# A fitted model's guesses for real and hypothetical materials

With ML-r2SCAN with HSE06 band edges, we obtain for a copper-site vacancy (V_{Cu}) in triclinic C18H12CuKN2O2 (space group P-1, no. 2) (remark: further charges may be stable) a (+/0) charge transition level above the VBM of 0.12 eV.

With ML-HSE06 + SOC, we obtain for the interface of In0.1875Al0.375Ga0.4375As with Al0.875Ga0.125As, strained to InP (001) (remark: this method failed a lab check) a ΔEc (second layer relative to the first layer) of 0.16 eV.